Estimated by a model fitted to DFT

[surrogate HSE06] β-Ga2O3, P at a site normally held by O adjacent to one Fe atom in place of a host Ga atom: fixed-charge binding energy for Fe_Ga(0) + P_O(+4) → Fe_Ga–P_O(+4) = 0.74 eV
[ML-predicted HSE06] HfO2 (Pca21), La_Hf substitution paired with a W_Hf substitution: energy released by the reaction La_Hf(-1) + W_Hf(+1) → La_Hf–W_Hf(0) = 0.4 eV
[ML-predicted HSE06] β-Si3N4, C-on-Si substitution and the C-on-Si substitution on neighbouring sites: stabilization energy of the pair in C_Si(0) + C_Si(+1) → C_Si–C_Si(+1) = 1.36 eV
[ML-predicted HSE06] zinc-blende ZnS (F-43m), Cd on Zn's site next to Nb on Zn's site: neutral-state association energy = 0.15 eV
[ML-HSE06] zinc blende SiGe, complex formed by a Cu substitutional on Ge and a vanadium substitutional on Si, long-range-ordered alloy: E_bind for Fermi level in the middle of the gap (positive if bound) = 0.93 eV
[ML-HSE06] orthorhombic Si2N2O, single C atom replacing N immediately neighbouring Y occupying one Si site: fixed-charge binding energy (q = 0) = 0.54 eV
[ML-estimated HSE06] C (Fd-3m), K on the C sublattice and one Ge atom in place of a host C atom side by side: binding energy (positive if they attract) (Ge_C(0) + K_C(0) → Ge_C–K_C(0)) = 2.06 eV
[ML-HSE06] α-quartz SiO2, extra, interstitial Cu atom paired with an extra, interstitial Li atom: binding energy of the complex formed via Cu_i(+2) + Li_i(+1) → Cu_i–Li_i(+3) = -1.48 eV